Surrogate-model predictions

With estimated r²SCAN+rVV10, we obtain for the cubic lanthanum (100)/copper aluminum disulfide (101) interface (remark: this method failed a lab check: work of separation) a W_sep of 1.8 J m-2.

With estimated r²SCAN+rVV10, we obtain for the hexagonal cobalt (0001)/YGe3 (001) interface a W_sep of 2.9 J m-2.